Surrogate-model predictions for possibly hypothetical materials (not simulated directly):

With an ML model of a dielectric-dependent hybrid + spin-orbit coupling, we obtain for PbZr0.5Hf0.5O3/LaScO3 on Ba0.5Pb0.5TiO3(001) (remark: this method failed a lab check) a valence-band edge of the first layer above that of the second layer of 0.75 eV.

Calculations on the SrHfO3/Ba0.5Ca0.5HfO3 heterojunction on YScO3(001) with an ML model of a dielectric-dependent hybrid + spin-orbit coupling (remark: this method failed a lab check) yield a valence-band edge of the first layer above that of the second layer of 0.01 eV.

With an ML model of a dielectric-dependent hybrid + spin-orbit coupling, we obtain for the Sr0.5Pb0.5SnO3/LaSc0.5Lu0.5O3 heterojunction on PbHf0.75Sn0.25O3(001) (remark: this method failed a lab check) a valence-band edge of the first layer above that of the second layer of 0.13 eV.

With an ML model of a dielectric-dependent hybrid + spin-orbit coupling, we obtain for the K0.5Na0.5Ta0.25Nb0.75O3/Sr0.5Pb0.5HfO3 heterojunction on Sr0.5Pb0.5SnO3(001) (remark: this method failed a lab check) a valence-band edge of the first layer above that of the second layer of -0.67 eV.

With an ML model of a dielectric-dependent hybrid + spin-orbit coupling, we obtain for the Ba0.5Ca0.5SnO3/NaSbO3 heterojunction on La0.5Bi0.5LuO3(001) (remark: this method failed a lab check) a valence-band edge of the first layer above that of the second layer of -0.15 eV.

With an ML model of a dielectric-dependent hybrid + spin-orbit coupling, we obtain for the BaHf0.5Ge0.5O3/BiGaO3 heterojunction on SrTiO3(001) (remark: this method failed a lab check) a valence-band edge of the first layer above that of the second layer of -1.30 eV.

With an ML model of a dielectric-dependent hybrid + spin-orbit coupling, we obtain for the BiAl0.25Sc0.75O3/SrHfO3 heterojunction on NaTa0.75Sb0.25O3(001) (remark: this method failed a lab check) a valence-band edge of the first layer above that of the second layer of 1.35 eV.

With an ML model of a dielectric-dependent hybrid + spin-orbit coupling, we obtain for the LaAl0.75Sc0.25O3/SrHf0.5Ti0.5O3 heterojunction on BaHf0.75Sn0.25O3(001) (remark: this method failed a lab check) a valence-band edge of the first layer above that of the second layer of 0.15 eV.

With an ML model of a dielectric-dependent hybrid + spin-orbit coupling, we obtain for the β-Al1.25Ga0.75O3/β-Al0.75In0.5Ga0.75O3 heterojunction on β-Al1.5Ga0.5O3(−201) (remark: this method failed a lab check) a valence-band edge of the first layer above that of the second layer of -0.68 eV.

Calculations on the β-Al1.5In0.5O3/β-Ga2O3 heterojunction on β-Al0.5In0.25Ga1.25O3(001) with an ML model of a dielectric-dependent hybrid + spin-orbit coupling (remark: this method failed a lab check) yield a valence-band edge of the first layer above that of the second layer of -0.29 eV.

Calculations on the β-AlGaO3/β-AlIn0.25Ga0.75O3 heterojunction on β-Al0.75Ga1.25O3(001) with an ML model of a dielectric-dependent hybrid + spin-orbit coupling (remark: this method failed a lab check) yield a valence-band edge of the first layer above that of the second layer of -0.03 eV.

Calculations on the BaTiO3/LaAl0.5Sc0.5O3 heterojunction on KTaO3(001) with an ML model of a dielectric-dependent hybrid + spin-orbit coupling (remark: this method failed a lab check) yield a valence-band edge of the first layer above that of the second layer of 0.28 eV.